These calculated values have been blurred a little, so none is exact.

As for the junction between AlAs1−xPx (x = 0.125) and Ge grown on Ge(110), the valence band step from Ge to AlAs0.875P0.125 with approximate HSE06+SOC comes out at about -1.41 eV.
With approximate HSE06+SOC, the valence band step from Hg0.5Cd0.5Se0.1875Te0.8125 to Cd0.5625Mg0.4375Te for the junction between CdxMg1−xTe (x = 0.5625) and Hg0.5Cd0.5Se0.1875Te0.8125 grown on CdTe(001) is about -0.31 eV.
The approximate HSE06+SOC prediction for the valence band step from CdSe to CdS0.5625Te0.4375 of the junction between CdS1−xTex (x = 0.4375) and CdSe grown on GaSb(001) is 0.2 eV.
Question: For the junction between Si1−xGex (x = 0.15625) and Si1−xGex (x = 0.84375) grown on Si0.75Ge0.25(001), what is the valence band step from Si0.15625Ge0.84375 to Si0.84375Ge0.15625 in approximate HSE06+SOC? Answer: -0.78 eV.
Property: valence band step from GaAs0.875P0.125 to GaAs; system: the junction between GaAs and GaAs1−xPx (x = 0.125) grown on GaAs(110); approximate HSE06+SOC value: 0.1 eV.
The approximate dielectric-dependent hybrid+SOC result for the valence band step from β-Al0.75In0.25GaO3 to β-Al0.5In0.5GaO3 of the junction between β-AlxIn1−xGaO3 (x = 0.5) and β-AlxIn1−xGaO3 (x = 0.75) grown on β-Ga2O3(001) (remark: this method failed a lab check: barrier for holes) is 0.1 eV.
For the valence band step from GaP to In0.0625Al0.9375P of the junction between InxAl1−xP (x = 0.0625) and GaP grown on GaP(110), approximate HSE06+SOC yields about -0.38 eV.
Going by approximate HSE06+SOC, the valence band step from In0.75Ga0.25As to InP0.625Sb0.375 for the junction between InP1−xSbx (x = 0.375) and InxGa1−xAs (x = 0.75) grown on InAs(001) should be 0.07 eV.
For reference, the approximate HSE06+SOC valence band step from MgSe to CdS0.8125Se0.1875 for the junction between CdS1−xSex (x = 0.1875) and MgSe grown on InP(110) is 0.16 eV.
Approximate HSE06+SOC predicts the valence band step from Al0.9375Ga0.0625N to Al0.6875Ga0.3125N for the junction between AlxGa1−xN (x = 0.6875) and AlxGa1−xN (x = 0.9375) grown on AlN(0001) (remark: this method failed a lab check: barrier for holes) to be 0.21 eV.
This section concerns the junction between Ge and AlxGa1−xAs (x = 0.9375) grown on Ge(110), whose valence band step from Al0.9375Ga0.0625As to Ge in approximate HSE06+SOC is about 1.29 eV.
